Sr5In2Ga3Sn in P312, trigonal; ML-r²SCAN; modulus of rigidity (G) 23 GPa
ZnSe(110)/AlF3(11-20) stack; ML-r²SCAN+rVV10 (remark: this method failed a lab check); separation work 0.4 J m⁻²
barium orthotitanate (1 1 1) in Pbam, orthorhombic; ML-r²SCAN; ionization potential (IP) 3.7 eV
Ba3Al2C3 in P-62m, hexagonal; ML-r²SCAN; Drude plasma frequency 2.0 eV
calcium orthogermanate in Fddd, orthorhombic, point defect O_i; ML-DD-RSH-CAM (remark: further charges may be stable); acceptor level (0/-1) above E_v 4.6 eV
PbBi2Se4 in R-3m, rhombohedral; ML-r²SCAN+rVV10; isotopically pure average lattice thermal conductivity at 300 K (r2SCAN, BTE) 1.5 W/(m K)
CoPa2O6 in Pbcn, (211) surface, from the bulk band edges; ML-HSE; ionization potential (IP) 6.8 eV
VCoTe4 in P1, triclinic; ML-r²SCAN+rVV10; modulus of rigidity (G) 19 GPa
a-Si0.28Se0.72; ML-r²SCAN+D3 (remark: a learned potential made the glass); formation energy -0.3 eV/atom
amorphous silicon germanium strontium tin oxynitride (Ge/(Si+Ge+Sr+Sn) = 0.25, Sr/(Si+Ge+Sr+Sn) = 0.24, Sn/(Si+Ge+Sr+Sn) = 0.1, N/(N+O) = 0.44); ML-r²SCAN+rVV10 (remark: a learned potential made the glass); formation energy -1.8 eV/atom
Al2Si2O7 in P4_32_12, tetragonal; ML-r²SCAN, quasi-harmonic to first order; direction-averaged linear expansion coefficient α_L(300 K) computed with the r2SCAN functional 2 ppm/°C
BaO(100) on top of Li3NbO4(100); ML-r²SCAN+rVV10 with HSE06 band edges; VBO (BaO − Li3NbO4) 1.4 eV